At the ML-DFT-r2SCAN level, RhAu2 (Pnma) shows a bare plasma frequency ωpl of 4.27 eV.
According to ML-DFT-r2SCAN, the TaN/AlSb(001) interface has a specific interfacial energy of -0.82 J/m2.
According to ML-r2SCAN+rVV10, amorphous Al68Si15Te10La7 oxide (remark: a learned potential made the glass) has a density (d) of 3.67 g/cc.
According to ML-r2SCAN+rVV10, monolayer MoTe2 on Ta(110) has a Wad (unrelaxed) of 1.57 J/m2.
According to ML-r2SCAN+rVV10 with HSE06 band edges, the In(101)/monolayer InSe contact (remark: this method failed a lab check) has an n-type Schottky barrier height of 0.11 eV.
According to ML-DFT-r2SCAN, Ru3Y2Ge (P6_3/mmc) has a bare plasma frequency ωpl of 3.14 eV.
According to ML-r2SCAN+rVV10, a-Se76S22B2 (remark: a learned potential made the glass) has a density (d) of 3.70 g/cc.
According to ML-DFT-r2SCAN, Hf4AlC2N (P63mc) has a ħω_p (r²SCAN) of 3.56 eV.
At the ML-r2SCAN+U level, Ti2ZnGe4O12 (P1) shows an incompressibility of 93 GPa.
At the ML-DFT-r2SCAN level, Be5Au on BeTe(001) shows a specific interfacial energy of 1.08 J/m2.
At the ML-r2SCAN, quasi-harmonic to first order level, Ta2VRu3 (P-3m1) shows a direction-averaged linear expansion coefficient αL(300 K) computed with the r2SCAN functional of 6.7 ppm/K.
According to ML-r2SCAN with HSE06 band edges, interstitial N in C5H9GdN2O8 (C222_1) (growth conditions most conducive to defect formation) (remark: further charges may be stable) has a defect formation energy at mid-gap of 3.43 eV.